amorphous Ta$_{14.1}$Ga$_{7.1}$Ti$_{6.4}$Si$_{4.5}$O$_{67.8}$
functional: ML-r²SCAN+rVV10
remark: a learned potential made the glass
density: 5.71 g cm⁻³

amorphous AlAsSbSe (atomic ratio Al:As:Sb:Se = 19:29:11:41)
functional: ML-r²SCAN+rVV10
remark: a learned potential made the glass
density: 4.51 g cm⁻³